Surrogate-model predictions

Crystal	Space group	Case	Functional	Result
ZrO2	-	+1 state of interstitially diffusing Co, monoclinic	ML-estimated r2SCAN	activation energy for migration 2.85 eV
ZnS	-	mobile interstitial Pd [+3], zinc-blende	surrogate HSE06	activation energy for migration 0.86 eV
zinc-blende CdTe	-	+5 state of the interstitial Sb atom	ML-predicted HSE06	rate-limiting migration barrier 1.69 eV
Y3Al5O12	Ia-3d	Br migration by the vacancy mechanism, garnet, on O's site, paired with a vacancy of O, charge +3	estimated r2SCAN	migration barrier 2.25 eV